Machine-learning estimates (not simulated directly)

| Compound | Symmetry | Method | Shear modulus [GPa] |
|---|---|---|---|
| CuGa₄Ir₃Sc₂ | P4̄m2 | ML-r2SCAN | 24 |
| Fe₂O₁₂Te₃ | R3̄ | ML-r2SCAN+U | 54 |
| C₁₀H₂₈Co₂N₂O₁₈ | P1̄ | ML-r2SCAN+U+rVV10 | 11 |
| NiRuTlZn | I4̄2m | ML-PBEsol | 42 |